Estimates for ideal, clean interfaces

When wurtzite-derived Zn2PN3 (100) covered by cubic LaMg (110) is calculated with ML-predicted r2SCAN+rVV10 (remark: this method failed a lab check: work of separation), the interfacial work of separation is 1.96 J/m².